ML-r²SCAN gives Si3As2Se8 in Pccm an inverse volume compressibility of 14 GPa.